Task: estimate the ML-r2SCAN with HSE06 band edges result for NbIr3 on InAs(001) (remark: this method failed a lab check).
Answer: n-SBH -0.28 eV

Task: estimate the ML-r2SCAN with HSE06 band edges result for PtIn2/gallium arsenide (001) (remark: this method failed a lab check).
Answer: n-SBH 0.78 eV